Estimated by a model fitted to DFT

We ran estimated r2SCAN+rVV10 on a Co2Al9(001) [P21/c]/CaCl2(100) [Pnnm] junction (remark: this method failed a lab check: work of separation) and found that its work of separation is 0.4 J/m².